Estimates, from a fitted model

# ML-estimated Debye temperature [kelvins]; ML-estimated volume per atom [Å³]
GaO3 is 522 10.8
YSiRu is 342 18.3
LuNi0.408Zn0.272Si3.13 (Cmmm) is 429 16.7
MnPd2Rh is 320 14.5
Ba0.42Ni4Sb9.5Sn2.5 is 252 23
Cd0.2Sb2SnZn0.8 is 231 31
La2ZnNiS6 is 303 21
RuCrSe is 293 15.5
As0.92Sb0.08 is 261 23
ScCo3 is 358 13.0
V5Se4 is 331 16.3
Ba2LiCoGe2 is 208 26
Mn0.6Co0.4 is 430 12.2
Nb0.9Sc0.1 is 260 18.5
Sr0.8Ba0.2Pb3 (P63/mmc) is 132 31
EuTi2P2 is 339 18.8
Cr2FeGe is 470 12.1
Ta2V2.36Si1.64 is 398 14.7
RuSi0.6Ge0.4 is 440 13.3
Sr2Ag is 161 39
Bi2TePd is 155 27
Cr0.9Co0.1 is 556 12.0
NaErGe is 283 24
Ta2Fe3O8 is 406 11.3